A machine-learned model estimated all of the following values to approximate the stated functional; they are not calculations or measurements. Some random noise has been added.

For a system consisting of an interstitial Pt atom at the interface that Si(001) forms with amorphous Sc0.8Y0.2O1.5 (remark: an idealized interface; a learned potential made the glass), the ML-r2SCAN solute segregation energy (energy with the dopant at its preferred interface site less that with it in the semiconductor) is about -1.0 eV.
Based on ML-HSE06, the binding energy (drop in energy from two distant neutral defects to one neutral pair) for the Sb_Ga substitutional defect in the first coordination shell of an interstitial Ta atom in zinc-blende GaP is estimated at 0.9 eV.
Estimated neutral-pair binding energy for the nearest-neighbour pair of the C_i defect and the Sb-on-P substitution in zinc-blende GaP (ML-HSE06): 0.4 eV.
[ML-r2SCAN+rVV10] The relaxed interfacial work of separation for Ba(110) bonded to TiN(110) (rock salt structure) with 1.1e15 atoms/cm² of H in between (remark: this method has passed no lab check, and failed one on pairs that react) is about 2.21 J/m².
Within the ML-r2SCAN approximation, the interfacial segregation energy (energy at the preferred interface site, taking the semiconductor interior as zero) for an extra S atom between lattice sites at the buried interface of RhSi-covered Si(110) (remark: an idealized interface) takes the value -2.1 eV.
ML-r2SCAN best-site segregation energy for In at a site normally held by Ge at an interface site in the FeGe/Ge(110) stack (remark: an idealized interface): -0.9 eV.
The ML-HSE06 value of the neutral-pair binding energy for interstitial H and the W_Zn substitutional defect on neighbouring sites in zinc-blende ZnS is 2.84 eV.
Question: For monoclinic ZrO2 with the Te-on-O substitution sitting right next to a single La atom replacing Zr, what is the neutral binding energy (referenced to the two isolated neutral defects, positive if pairing is favoured) in ML-HSE06? Answer: 1.60 eV.
For the neutral-pair binding energy of SiGe, ordered as zinc blende (the real alloy is random) containing a single Hf interstitial and the Ru-on-Si substitution as nearest neighbours, ML-HSE06 yields 1.80 eV.
The ML-r2SCAN+rVV10 result for the work of separation after relaxation of Cu3Au(111) on ZrO2(101) (tetragonal zirconia structure) with Cl at a dose of 4.4e14 cm^-2 trapped beneath the film (remark: this method failed a lab check: a work of adhesion's change between two substrates) is 0.4 J/m2.
ML-r2SCAN | a film of Cu(001) on ζ-Fe2N-type V2C(111) with O at a coverage of 0.21 ML at the interface (remark: not checked against measurements) | work of separation (relaxed separated slabs minus the joined interface, per unit area, with the impurity on its preferred side) | about 1.69 J/m2
Our ML-HSE06 estimate of the defect-defect binding energy for interstitial Sc next to the Si_N substitutional defect in BN (F-43m) (remark: all defects neutral) is 4.74 eV.
If you need the relaxed film-substrate work of separation for an interface holding C at 2.1 atoms per nm² between Pd(001) and rutile-type RuO2(101) (remark: not checked against measurements), ML-r2SCAN gives 1.4 J/m2.
